Q: What does ML-HSE06 + SOC give for the ZnSTe (56.25% Te)–SiGe (6.25% Ge) heterointerface, strained to Si₀.₅Ge₀.₅ (001) (remark: this method failed a lab check)?
A: The hole barrier from the first layer into the second is -0.06 eV.

Q: What does ML-HSE06 + SOC give for GaN/In0.25Al0.125Ga0.625N on ZnO(0001) (remark: this method failed a lab check)?
A: The hole barrier from the first layer into the second is -0.11 eV.

Q: What does ML-HSE06 + SOC give for the In₀.₆₈₇₅Ga₀.₃₁₂₅As₀.₄₃₇₅P₀.₅₆₂₅–In₀.₈₁₂₅Al₀.₁₈₇₅As₀.₈₇₅P₀.₁₂₅ heterointerface, strained to GaAs (001) (remark: this method failed a lab check)?
A: The hole barrier from the first layer into the second is -0.20 eV.

Task: estimate the ML-HSE06 + SOC result for the GaAsP (62.5% P)–ZnCdS (37.5% Zn) heterointerface, strained to GaAs (001) (remark: this method failed a lab check).
Answer: hole barrier from the first layer into the second 1.27 eV

Task: estimate the ML-HSE06 + SOC result for InP/GaAs0.8125Sb0.1875 on GaAs(110) (remark: this method failed a lab check).
Answer: hole barrier from the first layer into the second -0.53 eV

Q: What does ML-HSE06 + SOC give for the In₀.₃₁₂₅Al₀.₆₈₇₅As₀.₅₆₂₅P₀.₄₃₇₅–ZnSSe (87.5% Se) heterointerface, strained to In₀.₂₅Ga₀.₇₅As (001) (remark: this method failed a lab check)?
A: The hole barrier from the first layer into the second is 0.40 eV.

Q: What does ML-HSE06 + SOC give for In0.3125Ga0.6875As/In0.3125Al0.625Ga0.0625N on GaN(0001) (remark: this method failed a lab check)?
A: The hole barrier from the first layer into the second is 1.05 eV.

Task: estimate the ML-HSE06 + SOC result for the AlAsP (37.5% P)–In₀.₆₈₇₅Ga₀.₃₁₂₅As₀.₃₁₂₅P₀.₆₈₇₅ heterointerface, strained to GaAs₀.₂₅P₀.₇₅ (001) (remark: this method failed a lab check).
Answer: hole barrier from the first layer into the second -0.61 eV

Task: estimate the ML-HSE06 + SOC result for the SiGe (90.625% Ge)–ZnSeTe (12.5% Te) heterointerface, strained to GaAs (001) (remark: this method failed a lab check).
Answer: hole barrier from the first layer into the second 1.19 eV

Task: estimate the ML-HSE06 + SOC result for In0.4375Ga0.5625As0.4375Sb0.5625/In0.25Al0.75As0.5625Sb0.4375 on InP(001) (remark: this method failed a lab check).
Answer: hole barrier from the first layer into the second 0.52 eV

Task: estimate the ML-HSE06 + SOC result for InAs0.75P0.25/In0.625Al0.375As0.75Sb0.25 on Ge(110) (remark: this method failed a lab check).
Answer: hole barrier from the first layer into the second -0.21 eV

Q: What does ML-HSE06 + SOC give for the InAlSb (31.25% In)–In₀.₈₁₂₅Ga₀.₁₈₇₅As₀.₄₃₇₅Sb₀.₅₆₂₅ heterointerface, strained to InP (001) (remark: this method failed a lab check)?
A: The hole barrier from the first layer into the second is -0.03 eV.

Task: estimate the ML-HSE06 + SOC result for the SiGe (62.5% Ge)–AlGaAs (18.75% Al) heterointerface, strained to Si₀.₂₅Ge₀.₇₅ (110) (remark: this method failed a lab check).
Answer: hole barrier from the first layer into the second 0.36 eV

Task: estimate the ML-HSE06 + SOC result for the AlGaAs (43.75% Al)–ZnSe heterointerface, strained to GaAs (110) (remark: this method failed a lab check).
Answer: hole barrier from the first layer into the second 0.78 eV

Q: What does ML-HSE06 + SOC give for the Ge–In₀.₈₇₅Ga₀.₁₂₅As₀.₆₂₅P₀.₃₇₅ heterointerface, strained to InP (001) (remark: this method failed a lab check)?
A: The hole barrier from the first layer into the second is 0.70 eV.

Task: estimate the ML-HSE06 + SOC result for the AlGaP (25% Al)–GaAsP (43.75% P) heterointerface, strained to GaP (001) (remark: this method failed a lab check).
Answer: hole barrier from the first layer into the second -0.60 eV